Predictions of a model fitted to DFT for real and hypothetical materials (not first-principles results)

According to ML-DFT (r2SCAN), an isolated Cu impurity in silicon (No. 141) has a solution energy relative to the elemental solute of 0.75 eV.
At the ML-r²SCAN+rVV10 with HSE06 band edges level, the hexagonal MoSe2(0001)/orthorhombic Sr3As4(110) interface shows a VBO (MoSe2 − Sr3As4) of -0.54 eV.